Properties predicted by machine learning for real and hypothetical materials:

With ML-DFT (r2SCAN), we obtain for monoclinic yttrium aluminum oxide (Y4Al2O9) (space group P2_1/c) an average linear thermal expansion coefficient at room temperature of 6.3 ppm/°C.
Calculations on tetragonal cobalt nitride (CoN) (space group P4_2/mnm) with ML-r²SCAN, quasi-harmonic to first order yield a mean linear thermal expansion coefficient at room temperature from r2SCAN of 3.8 ppm/°C.
With ML-DFT (r2SCAN), we obtain for cubic calcium titanium tin oxide (Ca4TiSn3O12) (space group P23) an average linear thermal expansion coefficient at room temperature of 8.3 ppm/°C.
With ML-DFT (r2SCAN), we obtain for trigonal Ti-Ga compound Ti2Ga3 (space group P-3m1) an average linear thermal expansion coefficient at room temperature of 11.7 ppm/°C.
With ML-DFT (r2SCAN), we obtain for cubic Zr-Zn-In-Pd compound Zr3Zn2In5Pd4 (space group F-43m) an average linear thermal expansion coefficient at room temperature of 12.0 ppm/°C.
Calculations on orthorhombic sodium hafnium nitride (NaHf2N3) (space group Immm) with ML-r²SCAN, quasi-harmonic to first order yield a mean linear thermal expansion coefficient at room temperature from r2SCAN of 8.1 ppm/°C.
With ML-r²SCAN, quasi-harmonic to first order, we obtain for hexagonal Sm-Pt-Cu compound SmPt3Cu2 (space group P6/mmm) a mean linear thermal expansion coefficient at room temperature from r2SCAN of 10.6 ppm/°C.
With ML-r²SCAN+rVV10, quasi-harmonic to first order, we obtain for cubic calcium molybdenum nitride (CaMo3N4) (space group Pm-3m) a mean linear thermal expansion coefficient at room temperature from r2SCAN of 9.3 ppm/°C.
With ML-r²SCAN, quasi-harmonic to first order, we obtain for Y5NiBi2 (space group Pbam) a mean linear thermal expansion coefficient at room temperature from r2SCAN of 11.9 ppm/°C.
With ML-r²SCAN, quasi-harmonic to first order, we obtain for hexagonal B3O3P (space group P6_3/m) a mean linear thermal expansion coefficient at room temperature from r2SCAN of 6.8 ppm/°C.
With ML-DFT (r2SCAN), we obtain for rhombohedral Si3BC3P (space group R3m) an average linear thermal expansion coefficient at room temperature of 2.6 ppm/°C.
With ML-DFT (r2SCAN), we obtain for cubic molybdenum vanadium carbide (MoV3C4) (space group Pm-3m) an average linear thermal expansion coefficient at room temperature of 7.7 ppm/°C.
With ML-r²SCAN+rVV10, quasi-harmonic to first order, we obtain for orthorhombic sodium samarium gallium sulfide (NaSm3GaS9) (space group Pnnm) a mean linear thermal expansion coefficient at room temperature from r2SCAN of 13.1 ppm/°C.
Calculations on rhombohedral cadmium aluminum tantalum oxide (Cd2AlTaO6) (space group R3) with ML-DFT (r2SCAN) yield an average linear thermal expansion coefficient at room temperature of 7.1 ppm/°C.
Calculations on rhombohedral Pa3Li3K2CsS9 (space group R3m) with ML-DFT (r2SCAN) yield an average linear thermal expansion coefficient at room temperature of 16.8 ppm/°C.
Calculations on rhombohedral Lu-Y-Bi compound LuYBi2 (space group R-3m) with ML-r²SCAN, quasi-harmonic to first order yield a mean linear thermal expansion coefficient at room temperature from r2SCAN of 11.4 ppm/°C.
With ML-DFT (r2SCAN), we obtain for monoclinic VCrBO5 (space group C2/c) an average linear thermal expansion coefficient at room temperature of 5.0 ppm/°C.
With ML-DFT (r2SCAN), we obtain for trigonal Dy-Ho compound DyHo (space group P321) an average linear thermal expansion coefficient at room temperature of 9.7 ppm/°C.
With ML-r²SCAN+rVV10, quasi-harmonic to first order, we obtain for La11Sc3P2O5 (space group Cmme) a mean linear thermal expansion coefficient at room temperature from r2SCAN of 9.7 ppm/°C.
With ML-r²SCAN, quasi-harmonic to first order, we obtain for orthorhombic Ni7La8Ge8O (space group Pnma) a mean linear thermal expansion coefficient at room temperature from r2SCAN of 12.5 ppm/°C.
With ML-r²SCAN, quasi-harmonic to first order, we obtain for hexagonal Zn2BO (space group P-6m2) a mean linear thermal expansion coefficient at room temperature from r2SCAN of 14.1 ppm/°C.
With ML-r²SCAN, quasi-harmonic to first order, we obtain for monoclinic Ru4Si5O20 (space group C2) a mean linear thermal expansion coefficient at room temperature from r2SCAN of 3.3 ppm/°C.
Calculations on HfCa (space group P4/nmm) with ML-r²SCAN, quasi-harmonic to first order yield a mean linear thermal expansion coefficient at room temperature from r2SCAN of 12.7 ppm/°C.
Calculations on orthorhombic Cu3Se2S (space group Cmc2_1) with ML-r²SCAN, quasi-harmonic to first order yield a mean linear thermal expansion coefficient at room temperature from r2SCAN of 9.6 ppm/°C.
With ML-r²SCAN, quasi-harmonic to first order, we obtain for ZnBe4O5 (space group Cmme) a mean linear thermal expansion coefficient at room temperature from r2SCAN of 5.6 ppm/°C.
Calculations on rhombohedral CaGa2O7B2 (space group R-3c) with ML-DFT (r2SCAN) yield an average linear thermal expansion coefficient at room temperature of 1.8 ppm/°C.
With ML-DFT (r2SCAN), we obtain for monoclinic ZnMgSiO4 (space group C2/m) an average linear thermal expansion coefficient at room temperature of 7.4 ppm/°C.
With ML-DFT (r2SCAN), we obtain for K8Cd9Hg3Te12Se4 (space group Ibam) an average linear thermal expansion coefficient at room temperature of 18.8 ppm/°C.
Calculations on cubic strontium tin oxide (Sr3SnO) (space group Pm-3m) with ML-DFT (r2SCAN) yield an average linear thermal expansion coefficient at room temperature of 15.2 ppm/°C.
Calculations on CaCd2Pd3O6 (space group P42/mmc) with ML-r²SCAN, quasi-harmonic to first order yield a mean linear thermal expansion coefficient at room temperature from r2SCAN of 5.3 ppm/°C.
With ML-r²SCAN, quasi-harmonic to first order, we obtain for Mn5Si3-type Nb5Si3 a mean linear thermal expansion coefficient at room temperature from r2SCAN of 6.4 ppm/°C.
Calculations on Ga2ZrO5 (space group Cmcm) with ML-r²SCAN, quasi-harmonic to first order yield a mean linear thermal expansion coefficient at room temperature from r2SCAN of 7.3 ppm/°C.